# Properties predicted by machine learning for materials that may not exist

| compound | symmetry | system | method | result |
|---|---|---|---|---|
| Sn3Cs2Sb2S10 | P21/c, no. 14 | absolute temperature 300 K | ML-r2SCAN+rVV10 | isotopically pure lattice thermal conductivity 0.58 W m-1 K-1 |
| ordered Ba5InSe4.5S1.5 | C2/m, no. 12 | absolute temperature 300 K | ML-r2SCAN+rVV10 | isotopically pure lattice thermal conductivity 1.50 W m-1 K-1 |
| HfOTe | P4/nmm | at 300 K | ML-r2SCAN+rVV10 | isotopically pure lattice thermal conductivity 9.6 W m-1 K-1 |
| K2GeTe | I-42d | - | ML-r2SCAN+rVV10 | Tr(κL)/3 of the isotopically pure material at room temperature (BTE, r2SCAN functional) 0.50 W m-1 K-1 |
| TlB15As8P8 | C2, no. 5 | absolute temperature 300 K | ML-r2SCAN+rVV10 | isotopically pure lattice thermal conductivity 39 W m-1 K-1 |
| GaCaO2Cl | P21/m, no. 11 | absolute temperature 300 K | ML-r2SCAN | isotopically pure lattice thermal conductivity 4.2 W m-1 K-1 |
| BaTi2S5 | P-3, no. 147 | temperature: 300 | ML-r2SCAN | Tr(κL)/3 of the isotopically pure material at room temperature (BTE, r2SCAN functional) 1.67 W m-1 K-1 |
| MgB2C2 | P-3m1, no. 164 | absolute temperature 300 K | ML-r2SCAN | isotopically pure lattice thermal conductivity 51 W m-1 K-1 |
| SiPO3N | P1, no. 1 | temperature: 300 | ML-r2SCAN | Tr(κL)/3 of the isotopically pure material at room temperature (BTE, r2SCAN functional) 23.5 W m-1 K-1 |
| AuLaN2 | P3121, no. 152 | absolute temperature 300 K | ML-r2SCAN | isotopically pure lattice thermal conductivity 4.8 W m-1 K-1 |
| Rb2Fe2Si2PdSe9 | P4/nmm, no. 129 | temperature: 300 | ML-r2SCAN+rVV10 | Tr(κL)/3 of the isotopically pure material at room temperature (BTE, r2SCAN functional) 0.69 W m-1 K-1 |
| ScTmO3 | R-3, no. 148 | - | ML-r2SCAN | Tr(κL)/3 of the isotopically pure material at room temperature (BTE, r2SCAN functional) 10.7 W m-1 K-1 |
| V3HfS6 | R32, no. 155 | temperature: 300 | ML-r2SCAN | Tr(κL)/3 of the isotopically pure material at room temperature (BTE, r2SCAN functional) 7.7 W m-1 K-1 |
| ordered Sn0.75Si0.25O2 | P3221, no. 154 | absolute temperature 300 K | ML-r2SCAN | isotopically pure lattice thermal conductivity 1.94 W m-1 K-1 |
| CdMg2Te3 | Imm2, no. 44 | absolute temperature 300 K | ML-r2SCAN | isotopically pure lattice thermal conductivity 6.2 W m-1 K-1 |
| UCeRb2O6 | R-3m, no. 166 | absolute temperature 300 K | ML-r2SCAN | isotopically pure lattice thermal conductivity 2.91 W m-1 K-1 |
| HfKPS5 | C2/m, no. 12 | - | ML-r2SCAN+rVV10 | Tr(κL)/3 of the isotopically pure material at room temperature (BTE, r2SCAN functional) 0.71 W m-1 K-1 |
| MnNiMoF6 | P-31c | at 300 K | ML-r2SCAN+U | isotopically pure lattice thermal conductivity 4.9 W m-1 K-1 |
| LiF | F-43m, no. 216 | absolute temperature 300 K | ML-r2SCAN | isotopically pure lattice thermal conductivity 32 W m-1 K-1 |
| PbHfCa2N4 | P2/m, no. 10 | absolute temperature 300 K | ML-r2SCAN | isotopically pure lattice thermal conductivity 6.6 W m-1 K-1 |
| ordered In0.125Al0.875P | Fmmm, no. 69 | - | ML-r2SCAN | Tr(κL)/3 of the isotopically pure material at room temperature (BTE, r2SCAN functional) 23.4 W m-1 K-1 |
| Ca4HoO(ScO3)3 | Cm | at 300 K | ML-r2SCAN | isotopically pure lattice thermal conductivity 3.15 W m-1 K-1 |
| ZnBeCs4Te4 | Ibam, no. 72 | - | ML-r2SCAN+rVV10 | Tr(κL)/3 of the isotopically pure material at room temperature (BTE, r2SCAN functional) 0.57 W m-1 K-1 |
| FeCr3Te6O21 | P-1, no. 2 | absolute temperature 300 K | ML-r2SCAN+U | isotopically pure lattice thermal conductivity 4.0 W m-1 K-1 |